Learned estimates of DFT results for possibly hypothetical materials:

Pd2Mg6Y (P4/mmm, #123) was studied in ML-DFT (r2SCAN), where its permittivity at 633 nm (ε2) equals 13.6.